Output of a DFT surrogate for real and hypothetical materials

compound, space group, case, functional, remark, ionization potential (IP) [eV]
TbScS3, Pnma, (100) surface, ML-r2SCAN+rVV10, 4f levels left out, 6.29